A machine-learned model estimated all of the following values to approximate the stated functional; they are not calculations or measurements. Some random noise has been added.

The interstitial-to-cluster binding energy obtained with surrogate HSE06 for a complex of one vacancy and three Be on adjoining lattice sites in silicon after capturing an interstitial Fe atom (remark: all defects neutral) is about 2.2 eV.
Q: What is the surrogate r2SCAN interface segregation energy for interstitial Li at the plane of contact between Nb2Se3 and Si(110) (remark: an idealized interface)? A: -1.6 eV.
This section concerns Ti substituting for Sc directly beside P substituting for O in bixbyite Sc2O3, whose defect-pair binding energy (all species neutral, positive for attraction) in surrogate HSE06 is 3.0 eV.
Modelling the 1NN complex of the Nb interstitial with one Ca atom in place of a host Si atom in α-quartz SiO2 (remark: all defects neutral) with surrogate HSE06, one finds that the defect-pair binding energy is 10.51 eV.
Note that the surrogate r2SCAN+rVV10 relaxed separation work (lower of the values for leaving the impurity on the film or on the substrate) for Ir(111) deposited over P at a coverage of 0.70 ML on OsO2(110) (rutile structure) (remark: this method has passed no lab check, and failed one on pairs that react) is 1.82 J/m2.
This section concerns a substitutional Sb atom at an interface site in the NbGe2/Si(111) stack (remark: an idealized interface), whose minimum segregation energy (interface minus semiconductor interior, at the most favourable site) in surrogate r2SCAN is about -1.1 eV.
For TiO2 (I41/amd) containing the Se-on-O substitution and the Pt_Ti substitutional defect as nearest neighbours, the defect binding energy (pair and separate parts all uncharged, positive means bound) at the surrogate HSE06 level of theory is about 1.2 eV.
For reference, the surrogate HSE06 pair binding energy for a defect pair in Ge (Fd-3m) with one Ti atom in an interstitial position next to the Al_Ge substitutional defect (remark: all defects neutral) is 1.5 eV.
The segregation energy (minimum dopant energy over interface sites minus its energy within the semiconductor) obtained with surrogate r2SCAN for an extra Nb atom between lattice sites at the interface between NiSi2 and Ge(111) (remark: an idealized interface) is -3.8 eV.
In the surrogate r2SCAN description of B on the Si sublattice at the plane of contact between LaGe (relaxed from COD 7222537) and Si(001) (remark: an idealized interface), the energy of segregation (dopant at the optimal interface site minus dopant in the semiconductor) is about -0.88 eV.
With the surrogate r2SCAN functional, the segregation energy per dopant atom for a single vanadium interstitial at an interface site in the amorphous Zr0.8Sc0.2O1.9/Ge(001) stack (remark: an idealized interface; a learned potential made the glass) works out to -2.6 eV.
